| formula | symmetry | functional | density [g/cm³] |
|---|---|---|---|
| La6PSe5 | C2/m | ML-r2SCAN+rVV10 | 6.2 |
| orthorhombic Co2O5C | Cmcm | ML-DFT (r2SCAN) | 4.3 |